Machine-learning estimates, not calculations

Task: estimate the surrogate HSE06 result for a missing Zn atom paired with interstitial Na in cubic ZnSe (remark: shallow levels aren't counted).
Answer: transition level below conduction band (+1/-1) 2.22 eV